{"formula": "Ir4Zn2InAl", "sg": "R-3m, no. 166", "xc": "ML-r2SCAN", "absorption of a small sphere in water (400 to 700 nm) [μm²/μm³]": 17.3}
{"formula": "Ge3CrIn2", "sg": "Cmmm, no. 65", "xc": "ML-r2SCAN", "bulk over shear modulus": 2.08}